Estimates from a network trained on simulations (not first-principles results).

ML-r2SCAN+rVV10 run on InSBr [P3m1], 300 K finished: κ_lat without phonon-isotope scattering = 3.9 W/m-K
ML-r2SCAN meta-GGA run on Dy6H8Se2S3 [C2], 300 K finished: κ_lat without phonon-isotope scattering = 6.9 W/m-K
ML-r2SCAN meta-GGA run on Ce3ZnGaS7 [P63], 300 K finished: κ_lat without phonon-isotope scattering = 1.60 W/m-K
ML-r2SCAN meta-GGA run on BaLa2Ga2As4 [Pc], temperature: 300 finished: isotope-pure κph at T = 300 K, averaged over directions (BTE, r2SCAN) = 1.68 W/m-K
ML-r2SCAN meta-GGA run on Cu2CoAlO4 [P-3m1], temperature: 300 finished: isotope-pure κph at T = 300 K, averaged over directions (BTE, r2SCAN) = 75 W/m-K
ML-r2SCAN+rVV10 run on HfO(NO3)2 [C2/c], 300 K finished: κ_lat without phonon-isotope scattering = 1.43 W/m-K
ML-r2SCAN meta-GGA run on AgGaGe2O6 [Pmmn], 300 K finished: κ_lat without phonon-isotope scattering = 1.88 W/m-K
ML-r2SCAN+U run on CsNi2SiAsO7 [R-3], at 300 K finished: κ_lat without phonon-isotope scattering = 9.4 W/m-K
ML-r2SCAN meta-GGA run on Mg4Cd2AsP3 [Ibca], temperature: 300 finished: isotope-pure κph at T = 300 K, averaged over directions (BTE, r2SCAN) = 1.47 W/m-K
ML-r2SCAN meta-GGA run on CaBi6As11N3O23 [P21], at 300 K finished: κ_lat without phonon-isotope scattering = 0.83 W/m-K
ML-r2SCAN meta-GGA run on LaLuGa8As10 [F-43m] finished: isotope-pure κph at T = 300 K, averaged over directions (BTE, r2SCAN) = 5.0 W/m-K
ML-r2SCAN+rVV10 run on CrSbTe3 [Pnma] finished: isotope-pure κph at T = 300 K, averaged over directions (BTE, r2SCAN) = 1.63 W/m-K
ML-r2SCAN meta-GGA run on Tl4Si2Te5Se [P63] finished: isotope-pure κph at T = 300 K, averaged over directions (BTE, r2SCAN) = 0.240 W/m-K
ML-r2SCAN+rVV10 run on La3O4Br [Cmcm], 300 K finished: κ_lat without phonon-isotope scattering = 4.1 W/m-K
ML-r2SCAN meta-GGA run on Sc3CrN4 [I-43m], temperature: 300 finished: isotope-pure κph at T = 300 K, averaged over directions (BTE, r2SCAN) = 21.5 W/m-K
ML-r2SCAN meta-GGA run on Mg30CaZnO32 [P4/mmm], 300 K finished: κ_lat without phonon-isotope scattering = 28.4 W/m-K
ML-r2SCAN+rVV10 run on Ag2In2Te3S [C2] finished: isotope-pure κph at T = 300 K, averaged over directions (BTE, r2SCAN) = 0.85 W/m-K
ML-r2SCAN meta-GGA run on MnIn2F6 [P-1], 300 K finished: κ_lat without phonon-isotope scattering = 1.80 W/m-K
ML-r2SCAN meta-GGA run on Cu2CdSiYS3 [Cm] finished: isotope-pure κph at T = 300 K, averaged over directions (BTE, r2SCAN) = 1.50 W/m-K
ML-r2SCAN+U+rVV10 run on Cs3Mo2Cl9 [P63/mmc], 300 K finished: κ_lat without phonon-isotope scattering = 0.59 W/m-K
ML-r2SCAN meta-GGA run on C2H4N4O2S2 [P21/c] finished: isotope-pure κph at T = 300 K, averaged over directions (BTE, r2SCAN) = 1.77 W/m-K
ML-r2SCAN meta-GGA run on ZnBe3Se4 [I-42m], temperature: 300 finished: isotope-pure κph at T = 300 K, averaged over directions (BTE, r2SCAN) = 29.4 W/m-K
ML-r2SCAN+U run on V3O7(OH) [P21/m], 300 K finished: κ_lat without phonon-isotope scattering = 4.4 W/m-K
ML-r2SCAN meta-GGA run on Ca5(PO4)3Cl [P63/m], at 300 K finished: κ_lat without phonon-isotope scattering = 1.42 W/m-K